{"formula": "ScZr3C2ON", "sg": "Pm", "xc": "ML-HSE06", "estimated Eg [eV]": 0.00}
{"formula": "ZrGe on GaN(000-1)", "xc": "ML-r²SCAN", "specific interface energy γi [J m⁻²]": 0.89}